crystal	symmetry	case	method	remark	result
Gd(OH)2Cl	P21/m	-	ML-r2SCAN+rVV10	-	splitting between the lowest CB and the next like-spin CB 0.03 eV
Cs2CaI4	Pnma	-	ML-r2SCAN and r2SCAN+rVV10	-	optical polarizability 32.1 Å³ per formula unit
Tl2TeW3O12	C2	-	ML-r2SCAN shifted to the HSE06 gap	-	direct absorption onset at α = 1 μm⁻¹ 3.59 eV
Pu2Al17	R-3m	-	ML-DFT-r2SCAN	-	density of states at the Fermi level with spin-orbit coupling 0.567 per eV per atom
Y5In4Ga	P4/mmm	-	ML-DFT-r2SCAN	-	crystal density 6.25 g/cm3
CuZn(110) on IrO2(100)	-	-	ML-r2SCAN+rVV10	this method failed a lab check	min(W_sep, 2γ_metal) 2.57 J/m²
Hf3Zn2Ga9CuRu3Rh3	F-43m	-	ML-DFT-r2SCAN	-	density of states at the Fermi level 0.406 per eV per atom
NdH2Cl	P-3m1	-	ML-r2SCAN+rVV10	4f moments left out	magnetic moment per atom 0.000 μB per atom
La3FeAl12	P4/mmm	-	ML-DFT-r2SCAN	-	resistivity × MFP along the best axis 20.5 ×10⁻¹⁶ Ω m²
CuSn2Bi3	P4/mmm	-	ML-r2SCAN+rVV10	-	crystal density 9.4 g/cm3
Mg14GaSn	Amm2	-	ML-DFT-r2SCAN	-	700–1350 nm absorption cross section per volume of a sphere in water in the small-particle limit 1.25 μm²/μm³
Sb2Te2Se	R-3m	-	ML-DFT-r2SCAN	-	minimum unscreened plasma frequency 0.54 eV
La31Zr	Pm-3m	-	ML-DFT-r2SCAN	-	F_vib including zero-point energy at 1000 K -607 meV/atom
HoInGa2	Immm	-	ML-DFT-r2SCAN	-	F_vib including zero-point energy at 50 K 20.6 meV/atom
cubic HfPdSn(110)/tetragonal CuAlS2(110)	-	-	ML-r2SCAN+rVV10 with HSE06 band edges	-	ΔEc (HfPdSn relative to CuAlS2) -1.32 eV
V3Ni12Zn	P4/mmm	-	ML-DFT-r2SCAN	-	lowest energy among non-FM spin configurations, referenced to FM 0 meV per magnetic atom
AgZn2GaSe4	I-42m	-	ML-DD-r2SCANH with spin-orbit coupling	-	DD-r²SCANH direct–fundamental gap difference Eg,dir − Eg 0.002 eV
YZrHCl8	P212121	at T = 300 K	ML-r2SCAN+rVV10	-	Cv-weighted anharmonic phonon linewidth as % of frequency 5.78
CaAuAl2Sn	I4mm	-	ML-DFT-r2SCAN	-	700–1350 nm absorption cross section per volume of a sphere in water in the small-particle limit 5.53 μm²/μm³
Nb20Sn2Ge3C10	P-3	-	ML-DFT-r2SCAN	-	lowest plasmon frequency 20.8 eV
TaTeO5	P1	-	ML-DFT-r2SCAN	-	band gap Eg neglecting spin-orbit coupling (r2SCAN) 2.64 eV
Cs4SrCdTe4	I222	-	ML-r2SCAN+rVV10 shifted to the HSE06 gap	-	static electronic birefringence 0.0253
TiNiIrPt	Pmmm	-	ML-DFT-r2SCAN	-	relative change in magnetic moment per unit volumetric strain, (dM/M)/(dV/V) 2.06
Pu5AsS4	Immm	-	ML-DFT-r2SCAN	-	transverse contraction ratio 0.253
Ca9PrMgGa8Rh3	Cmmm	-	ML-DFT-r2SCAN	-	reflectance at the dip 45.9 %
Pb4Au4GeS12	P-421c	-	ML-DFT-r2SCAN	-	mh* (∥ c) 1.71 m_e
GdCdRhO6	P312	-	ML-r2SCAN+U	-	33 component of the elastic stiffness tensor in Voigt notation 146 GPa
Hf4PGeC2	P-6m2	-	ML-DFT-r2SCAN	-	crystal density 11.3 g/cm3
Cs3Ni2AgIr6Pt3	P-6	-	ML-DFT-r2SCAN	-	μ_0M_s 0.011 T
MgRuGe2	Cmcm	-	ML-DFT-r2SCAN	-	bulk modulus B 119 GPa
GdTi11O20	P-1	-	ML-r2SCAN+U	-	relative change in magnetic moment per unit volumetric strain, (dM/M)/(dV/V) 0.15
La3HfN4	I41/acd	-	ML-DFT-r2SCAN	-	cohesive energy 6.28 eV/atom